These calculated values have been blurred a little, so none is exact.

The predicted barrier height for holes going from GaAs to AlAs₀.₈₁₂₅Sb₀.₁₈₇₅ for the junction between GaAs and AlAs₁₋ₓSbₓ (x = 0.1875), coherently strained to (110)-oriented GaAs, using approximate HSE06+SOC, is about 0.0 eV.
The approximate dielectric-dependent hybrid+SOC number for the barrier height for holes going from Sr₀.₅Pb₀.₅Zr₀.₇₅Ti₀.₂₅O₃ to LaLuO₃ of the junction between Sr₀.₅Pb₀.₅Zr₀.₇₅Ti₀.₂₅O₃ and LaLuO₃, coherently strained to (001)-oriented Sr₀.₅Pb₀.₅Zr₀.₇₅Ti₀.₂₅O₃ is 0.31 eV.
Going by approximate dielectric-dependent hybrid+SOC, the barrier height for holes going from SrZr₀.₂₅Sn₀.₇₅O₃ to Ba₀.₅Pb₀.₅ZrO₃ for SrZr0.25Sn0.75O3/Ba0.5Pb0.5ZrO3 on Ba0.5Pb0.5ZrO3(001) should be about -0.6 eV.
If you need the barrier height for holes going from Hg₀.₄₃₇₅Mg₀.₅₆₂₅S₀.₇₅Te₀.₂₅ to MgSe₀.₉₃₇₅Te₀.₀₆₂₅ for the junction between Hg₀.₄₃₇₅Mg₀.₅₆₂₅S₀.₇₅Te₀.₂₅ and MgSe₁₋ₓTeₓ (x = 0.0625), coherently strained to (001)-oriented InP, approximate HSE06+SOC gives 0.57 eV.
In the case of the junction between β-(AlₓGa₁₋ₓ)₂O₃ (x = 0.375) and β-(InₓGa₁₋ₓ)₂O₃ (x = 0.125), coherently strained to (010)-oriented β-Ga₂O₃ (remark: this method failed a lab check: barrier for holes), the barrier height for holes going from β-Al₀.₇₅Ga₁.₂₅O₃ to β-In₀.₂₅Ga₁.₇₅O₃ from approximate dielectric-dependent hybrid+SOC is 0.13 eV.
For reference, the approximate HSE06+SOC barrier height for holes going from Zn₀.₀₆₂₅Cd₀.₃₁₂₅Mg₀.₆₂₅S to Zn₀.₆₂₅Cd₀.₃₇₅S₀.₈₁₂₅Se₀.₁₈₇₅ for Zn0.0625Cd0.3125Mg0.625S/Zn0.625Cd0.375S0.8125Se0.1875 on ZnSe(001) is about -0.50 eV.
We report the approximate HSE06+SOC barrier height for holes going from Al₀.₀₆₂₅Ga₀.₉₃₇₅N to In₀.₃₇₅Al₀.₅Ga₀.₁₂₅N for Al0.0625Ga0.9375N/In0.375Al0.5Ga0.125N on GaN(0001) (remark: this method failed a lab check: barrier for holes) as about 0.0 eV.
Here the barrier height for holes going from Al₀.₅Ga₀.₅N to AlN for the junction between AlₓGa₁₋ₓN (x = 0.5) and AlN, coherently strained to (0001)-oriented AlN (remark: this method failed a lab check: barrier for holes) is given by approximate HSE06+SOC as about 0.4 eV.
We consider the junction between In₀.₂₅Al₀.₇₅As₀.₃₇₅P₀.₆₂₅ and Ge, coherently strained to (110)-oriented GaAs, for which the approximate HSE06+SOC barrier height for holes going from In₀.₂₅Al₀.₇₅As₀.₃₇₅P₀.₆₂₅ to Ge is about -1.23 eV.
Result for the junction between GaAs₁₋ₓPₓ (x = 0.375) and GaP, coherently strained to (110)-oriented GaAs₀.₁₈₇₅P₀.₈₁₂₅, approximate HSE06+SOC level, barrier height for holes going from GaAs₀.₆₂₅P₀.₃₇₅ to GaP: 0.46 eV.
Next is the junction between AlₓGa₁₋ₓSb (x = 0.375) and Al₀.₁₂₅Ga₀.₈₇₅As₀.₁₈₇₅Sb₀.₈₁₂₅, coherently strained to (001)-oriented InAs, where approximate HSE06+SOC puts the barrier height for holes going from Al₀.₃₇₅Ga₀.₆₂₅Sb to Al₀.₁₂₅Ga₀.₈₇₅As₀.₁₈₇₅Sb₀.₈₁₂₅ at 0.15 eV.
For a system consisting of the junction between Zn₀.₄₃₇₅Cd₀.₅₆₂₅S₀.₀₆₂₅Se₀.₉₃₇₅ and CdS, coherently strained to (001)-oriented Hg₀.₅₆₂₅Zn₀.₄₃₇₅Se, the approximate HSE06+SOC barrier height for holes going from Zn₀.₄₃₇₅Cd₀.₅₆₂₅S₀.₀₆₂₅Se₀.₉₃₇₅ to CdS is about 0.47 eV.
Estimated barrier height for holes going from β-Al₀.₂₅In₀.₂₅Ga₁.₅O₃ to β-AlGaO₃ for β-Al0.25In0.25Ga1.5O3/β-AlGaO3 on β-Ga2O3(−201) (remark: this method failed a lab check: barrier for holes) (approximate dielectric-dependent hybrid+SOC): 0.35 eV.
With exchange and correlation described by approximate HSE06+SOC, the barrier height for holes going from GaAs₀.₁₂₅Sb₀.₈₇₅ to CdSe for the junction between GaAs₁₋ₓSbₓ (x = 0.875) and CdSe, coherently strained to (110)-oriented InAs is 1.6 eV.
We consider the junction between In₀.₅Al₀.₅As₀.₀₆₂₅P₀.₉₃₇₅ and GaAs₁₋ₓPₓ (x = 0.125), coherently strained to (001)-oriented GaAs, for which the approximate HSE06+SOC barrier height for holes going from In₀.₅Al₀.₅As₀.₀₆₂₅P₀.₉₃₇₅ to GaAs₀.₈₇₅P₀.₁₂₅ is -0.76 eV.
With approximate HSE06+SOC, the barrier height for holes going from AlAs₀.₃₁₂₅Sb₀.₆₈₇₅ to In₀.₆₂₅Ga₀.₃₇₅As for the junction between AlAs₁₋ₓSbₓ (x = 0.6875) and InₓGa₁₋ₓAs (x = 0.625), coherently strained to (110)-oriented InP is about 0.04 eV.
